Approximate values from a learned model for materials that may not exist (not calculations).

compound; space group; case; method; remark; result
Rb6Pb6Ti4Si2O21; P-31m; -; ML-r²SCAN; -; electronic permittivity by r2SCAN 3.54
bcc Ta(110)/tetragonal AgIn5Se8(001) stack; -; -; ML-r2SCAN+rVV10; this method failed a lab check; work of separation 2.81 J/m²
Cs2NaPu3O12; R-3m; T = 300 K; ML-r²SCAN; -; isotopically pure lattice thermal conductivity 1.65 W/(m K)
CuAu(101) in contact with La2O3(0001); -; -; ML-r2SCAN+rVV10 with HSE06 band edges; -; electron barrier 2.65 eV
amorphous La2O3-Sc2O3-SiO2 (18.2 mol% SiO2 and 10 mol% Sc2O3, balance La2O3); -; -; ML-r²SCAN; a learned potential made the glass; static dielectric constant 24.0
MnO(SO4)·H2O(001) surface; P212121; from the bulk band edges; ML-r²SCAN; -; ionization potential 7.99 eV
CsDySe2; P63/mmc; -; ML-r²SCAN; -; mean lattice thermal conductivity with one isotope of each element at 300 K by the Boltzmann equation in r2SCAN 2.75 W/(m K)
orthorhombic SrHfO3; Pnma; migration of the strontium vacancy, ion charge: 2, path: the easiest; ML-HSE06 on a learned potential's paths; -; migration barrier 3.40 eV
junction between β-Al1.25In0.25Ga0.5O3 and β-In0.25Al0.75GaO3 (substrate: β-Ga2O3(001)); -; -; an ML model of a dielectric-dependent hybrid + spin-orbit coupling; this method failed a lab check; electron barrier from the first layer into the second -0.22 eV
tetragonal W5Si3(100)/cubic AgSbF6(100) interface; -; -; ML-r2SCAN+rVV10 with HSE06 band edges; this method failed a lab check; electron barrier 0.31 eV
Mg8TcSn7As16; P-4; -; ML-r2SCAN+rVV10; -; shear modulus 22.2 GPa
Mg2SeS; P3m1; manganese atom occupying a magnesium lattice site (Mn_Mg); ML-HSE; further charges may be stable; transition level above valence band (+1/0) 0.19 eV